# Output of a DFT surrogate for materials that may not exist (not simulated directly)

According to ML-r2SCAN meta-GGA, tetragonal CaRhCuSi2 (No. 131) has a free-carrier plasma frequency of 4.88 eV.

According to ML-r2SCAN meta-GGA, the rhombohedral PaOBr<sub>2</sub> (01-12) surface (R3m) has a surface energy of 0.22 J/m².

According to ML-r2SCAN meta-GGA, PbPt/amorphous SiO<sub>2</sub> (remark: a learned potential made the glass) has an unrelaxed work of separation of 0.09 J/m².

According to ML-HSE06 hybrid DFT, amorphous Ge–Si–Sb–Te–Se (35 at.% Ge, 20 at.% Si, 5 at.% Sb, 18 at.% Te and 22 at.% Se) (remark: a learned potential made the glass) has an estimated electronic gap not counting tail states of 1.56 eV.

At the ML-r2SCAN+rVV10 level, a Na<sub>2</sub>Se (111)/ZnF<sub>2</sub> (110) junction (remark: this method failed a lab check) shows a work per unit area to separate the interface into two free surfaces of 0.46 J/m².

According to ML-r2SCAN meta-GGA, orthorhombic PtY<sub>2</sub>Ca (Cmcm) has an estimated band gap E<sub>g</sub> of 0.00 eV.

According to ML-HSE06 hybrid DFT, rhombohedral MgCaS<sub>2</sub> (R-3m) has an estimated band gap E<sub>g</sub> of 3.76 eV.

At the ML-r2SCAN+rVV10 level, amorphous BiGaGeO<sub>x</sub> (Bi:Ga:Ge = 89:7:4) (remark: a learned potential made the glass) shows a Young's modulus (Y) of 42.7 GPa.